Approximate values from a learned model for materials that may not exist (not simulated directly):

Formula  Space group  Functional  Vibrational free energy (600 K) [meV/atom]
ZnHgTe2  I-42d, no. 122  ML-r2SCAN+rVV10  -245
Ca3MgSi2O8  Ima2  ML-r2SCAN  -23
GaAlCu2  Fm-3m, no. 225  ML-r2SCAN  -160
TaTe4 (tantalum tetratelluride)  P4/ncc, no. 130  ML-r2SCAN+rVV10  -212
Ca2RaSb2  P-3m1, no. 164  ML-r2SCAN+rVV10  -224
CuCr  P2_13, no. 198  ML-r2SCAN  -134
Sn4Si  P-6m2, no. 187  ML-r2SCAN  -200
BaAl2Te4PtO14  P-4, no. 81  ML-r2SCAN  -51
NiMgF4  I4_1md, no. 109  ML-r2SCAN+U  -59
GaO (gallium monoxide)  Imm2, no. 44  ML-r2SCAN  -58
BaSr2Zr3O9  P-1  ML-r2SCAN  -79
FeCuBaO3  P2/c, no. 13  ML-r2SCAN+U  -102
RbMgH3 (rubidium magnesium hydride)  Pnma, no. 62  ML-r2SCAN  6
GaIn  Pm-3m  ML-r2SCAN  -281
half-Heusler BiPdGd  -  ML-r2SCAN  -225
PtPd2HgO6  Cmmm, no. 65  ML-r2SCAN  -50